Task: estimate the ML-r²SCAN+rVV10 result for Rb$_2$CaSnTe$_4$ (I$\bar{4}$2m).
Answer: hole mass 1.11 m_e

Q: What does ML-r²SCAN+rVV10 give for Cs$_3$GeSe$_3$ (C2)?
A: The hole mass is 2.75 m_e.

Task: estimate the ML-r²SCAN+rVV10 result for Tl2HgSnO4 (I-42m).
Answer: hole mass 0.97 m_e

Q: What does ML-r²SCAN+rVV10 give for C8H13ClI4O3 (C2)?
A: The hole mass is 4.1 m_e.

Q: What does ML-r²SCAN+rVV10 give for UCa₂Na₂S₆ (C2/m, No. 12)?
A: The hole mass is 2.41 m_e.

Task: estimate the ML-r²SCAN+U result for Na2MgGaF7 (Imma).
Answer: hole mass 8.6 m_e

Task: estimate the ML-r²SCAN+U result for Ga4V2O9 (C2).
Answer: hole mass 11.1 m_e

Task: estimate the ML-r2SCAN result for Ag8Sn4Te3S9 (R3m).
Answer: hole mass 1.06 m_e